ML estimates (not calculations).

ML-r²SCAN shifted to the HSE06 gap run on As3N5 (Cmcm) finished: optical absorption coefficient for vertical transitions at a wavelength of 589 nm = 0.1 per μm
ML-r²SCAN shifted to the HSE06 gap run on F6NaNpRb (P-31c) finished: optical absorption coefficient for vertical transitions at a wavelength of 589 nm = 0.0 per μm
ML-r²SCAN shifted to the HSE06 gap run on ClH3Hg2 (P-3m1) finished: optical absorption coefficient for vertical transitions at a wavelength of 589 nm = 0.0 per μm
ML-r²SCAN shifted to the HSE06 gap run on Ca7CuGe2N17Ni7Sn7 (C2) finished: optical absorption coefficient for vertical transitions at a wavelength of 589 nm = 13.4 per μm
ML-r²SCAN+rVV10 shifted to the HSE06 gap run on Sn9F10Cl2N2O3 (P212121) finished: optical absorption coefficient for vertical transitions at a wavelength of 589 nm = 0.0 per μm
ML-r²SCAN+rVV10 shifted to the HSE06 gap run on PbSe2 (lead diselenide) (C2/m) finished: optical absorption coefficient for vertical transitions at a wavelength of 589 nm = 18.8 per μm
ML-r²SCAN shifted to the HSE06 gap run on AlLu3O6 (Cmc21) finished: optical absorption coefficient for vertical transitions at a wavelength of 589 nm = 0.0 per μm
ML-r²SCAN+rVV10 shifted to the HSE06 gap run on Rb5TlSe4 (Pmmn) finished: optical absorption coefficient for vertical transitions at a wavelength of 589 nm = 0.2 per μm
ML-r²SCAN shifted to the HSE06 gap run on Ag4ZrO4 (P42/n) finished: optical absorption coefficient for vertical transitions at a wavelength of 589 nm = 0.1 per μm
ML-r²SCAN+rVV10 shifted to the HSE06 gap run on ZnPt3S4 (P-43n) finished: optical absorption coefficient for vertical transitions at a wavelength of 589 nm = 3.1 per μm
ML-r²SCAN+U shifted to the HSE06 gap run on O8SnTi3 (Cmmm) finished: optical absorption coefficient for vertical transitions at a wavelength of 589 nm = 0.0 per μm
ML-r²SCAN shifted to the HSE06 gap run on Ag2MnSnSe4 (I-42m) finished: optical absorption coefficient for vertical transitions at a wavelength of 589 nm = 11.7 per μm
ML-r²SCAN shifted to the HSE06 gap run on As4Na5P6S30Sc5 (Pmmm) finished: optical absorption coefficient for vertical transitions at a wavelength of 589 nm = 0.0 per μm
ML-r²SCAN+U shifted to the HSE06 gap run on Mg6MoO8V (Cm) finished: optical absorption coefficient for vertical transitions at a wavelength of 589 nm = 0.0 per μm
ML-r²SCAN+U shifted to the HSE06 gap run on CuK2O6Pd2 (C2/m) finished: optical absorption coefficient for vertical transitions at a wavelength of 589 nm = 0.0 per μm
ML-r²SCAN+rVV10 shifted to the HSE06 gap run on As6Cs9Fr2K3Rb4 (Pnma) finished: optical absorption coefficient for vertical transitions at a wavelength of 589 nm = 19.9 per μm
ML-r²SCAN shifted to the HSE06 gap run on NaGdHgF6 (P3) finished: optical absorption coefficient for vertical transitions at a wavelength of 589 nm = 0.0 per μm
ML-r²SCAN+rVV10 shifted to the HSE06 gap run on SiGe2Se2S (Cmc21) finished: optical absorption coefficient for vertical transitions at a wavelength of 589 nm = 0.6 per μm
ML-r²SCAN shifted to the HSE06 gap run on Ca3HfO9Si2 (P21/c) finished: optical absorption coefficient for vertical transitions at a wavelength of 589 nm = 0.0 per μm
ML-r²SCAN+rVV10 shifted to the HSE06 gap run on Ba4Se6Zr (R-3c) finished: optical absorption coefficient for vertical transitions at a wavelength of 589 nm = 0.0 per μm
ML-r²SCAN shifted to the HSE06 gap run on CaGdH7NaTc (C2/m) finished: optical absorption coefficient for vertical transitions at a wavelength of 589 nm = 0.0 per μm
ML-r²SCAN+rVV10 shifted to the HSE06 gap run on CeK3Np2S6 (C2/m) finished: optical absorption coefficient for vertical transitions at a wavelength of 589 nm = 1.9 per μm
ML-r²SCAN+U shifted to the HSE06 gap run on Cd2YNpO6 (R-3) finished: optical absorption coefficient for vertical transitions at a wavelength of 589 nm = 0.0 per μm
ML-r²SCAN shifted to the HSE06 gap run on F5K2PbRb (P4/mmm) finished: optical absorption coefficient for vertical transitions at a wavelength of 589 nm = 0.0 per μm
ML-r²SCAN+rVV10 shifted to the HSE06 gap run on I12RhTb7 (R-3) finished: optical absorption coefficient for vertical transitions at a wavelength of 589 nm = 11.5 per μm
ML-r²SCAN shifted to the HSE06 gap run on YNbO4 (yttrium niobate) (C2/c) finished: optical absorption coefficient for vertical transitions at a wavelength of 589 nm = 0.0 per μm
ML-r²SCAN shifted to the HSE06 gap run on AgScSnSe2S2 (Imm2) finished: optical absorption coefficient for vertical transitions at a wavelength of 589 nm = 9.9 per μm
ML-r²SCAN shifted to the HSE06 gap run on LaAgO3 (Pbcm) finished: optical absorption coefficient for vertical transitions at a wavelength of 589 nm = 0.0 per μm
ML-r²SCAN+rVV10 shifted to the HSE06 gap run on CuMoS6Te (P-421m) finished: optical absorption coefficient for vertical transitions at a wavelength of 589 nm = 11.0 per μm
ML-r²SCAN+U shifted to the HSE06 gap run on F12Mo6O5V3 (Cm) finished: optical absorption coefficient for vertical transitions at a wavelength of 589 nm = 4.3 per μm
ML-r²SCAN shifted to the HSE06 gap run on N2PaTeY (I4mm) finished: optical absorption coefficient for vertical transitions at a wavelength of 589 nm = 0.3 per μm
ML-r²SCAN+U shifted to the HSE06 gap run on AlCaF6In2 (Pmmm) finished: optical absorption coefficient for vertical transitions at a wavelength of 589 nm = 0.4 per μm